Estimated by a model fitted to DFT

Within ML-HSE06, Sb interstitial migration in AlAs (q=+3) is found to have a migration barrier of 1.67 eV. B interstitial migration in ZnO (q=+1) was studied in ML-predicted r2SCAN, where its migration barrier equals 1.05 eV. Within ML-predicted r2SCAN, diffusion of Si-site B via Si vacancies in Si (q=-2) is found to have a migration barrier of 2.17 eV. Mo migration by the interstitial mechanism in BeO in P63mc (wurtzite, charge +1) was studied in ML-predicted r2SCAN, where its migration barrier equals 1.89 eV. P migration by the interstitial mechanism in AlN in P63mc (wurtzite, charge +3) was studied in estimated HSE06, where its migration barrier equals 1.53 eV. Within ML-estimated r2SCAN, Sn interstitial migration in GaN (q=0) is found to have a migration barrier of 1.37 eV. Within estimated r2SCAN, Ti interstitial migration in SiC in P6$_{3}$mc (4H, q=0) is found to have a migration barrier of 2.66 eV. B migration by the interstitial mechanism in Cu2O in Pn-3m (cuprite, charge +3) was studied in ML-estimated r2SCAN, where its migration barrier equals 0.89 eV.